Formula & Symmetry & Theory & Remark & Estimated VBM–CBM gap [eV] \\
\hline
In$_2$MgSiSe$_4$ & Pmn2$_1$ & ML-HSE06 & - & 1.06 \\
intermetallic La$_2$YIn & I4/mmm & ML-HSE06 & - & 0.00 \\
terbium hafnium tantalum nitride (TbHfTaN$_4$) & Pbca & ML-HSE06 & 4f levels left out & 1.26 \\
LiBiSe2 & C2/c & ML-G0W0 with spin-orbit coupling & - & 0.79 \\
AgTeAuO & Pma2 & ML-HSE06 & - & 0.00 \\
manganese palladium gold oxide (MnPdAu$_2$O$_4$) & C2/m & ML-HSE06 & - & 0.37 \\
PbY$_2$SO$_2$ & Pnma & ML-HSE06 & - & 0.21 \\
AgV$_2$AsO$_8$ & P$\bar{3}$m1 & ML-DD-RSH-CAM with spin-orbit coupling & - & 5.18 \\